Estimates from a network trained on simulations for materials that may not exist:

Formula & Space group & Functional & Longitudinal elastic wave velocity (v_l) [km/s] \\
\hline
PtOs2Ni12Cu2Al2 & P4/mmm & ML-r²SCAN & 5.61 \\
Hf10La4N7 & P2/m & ML-r2SCAN+rVV10 & 4.67 \\
Bi3Ga3Mg4Sr2Se15 & Cmc21 & ML-r2SCAN+rVV10 & 3.68 \\
Ga13O15 & Fm-3m & ML-r2SCAN+U & 5.87 \\
ordered Hf1.5Ti0.5In3 & I-42m & ML-r²SCAN & 4.08 \\
AgFeO4Se & P-1 & ML-r2SCAN+U & 4.51 \\
Au6RuMn3Ta2Eu9 & P63/mmc & ML-r²SCAN & 2.86 \\
RhCrGaO6 & P42nm & ML-r²SCAN & 7.85 \\
GaMgYLa & F-43m & ML-r²SCAN & 4.27 \\
Ga2Pd7Ba3 & R-3m & ML-r²SCAN & 3.75 \\
Sn3GaCu4Sr2 & R-3m & ML-r²SCAN & 3.90 \\
Bi3Y5C4 & P4/mbm & ML-r²SCAN & 4.16 \\